crystal, symmetry, method, effective mass of a hole (m*h) [m0]
Ba3Se4I2, C2/c, ML-r2SCAN+rVV10, 1.9
Ag1 Ga1 Ge1 Se4, Ama2, ML-r2SCAN+rVV10, 0.9
C2H9BKN, P21/c, ML-r2SCAN+rVV10, 9
C20H6F8N6O6, P-1, ML-r2SCAN+rVV10, 7
Ga7 O16 S8 Sm8 Y1, P2/c, ML-DFT (r2SCAN), 1.4
F6 Li2 Mo1, P42/mnm, ML-r2SCAN+U, 12
Mg4TeSe2S, I-42m, ML-DFT (r2SCAN), 1.3
ordered Ba0.25Ca0.75Se, P4/n, ML-r2SCAN+rVV10, 0.9
N4 Zn2, Pna21, ML-DFT (r2SCAN), 1.7
Bi1 In1 O6 W1, P-31c, ML-DFT (r2SCAN), 0.6
O6 Se2 Sn1, P21/c, ML-r2SCAN+rVV10, 4
Ga2 Si1 Te5, I213, ML-r2SCAN+rVV10, 1.0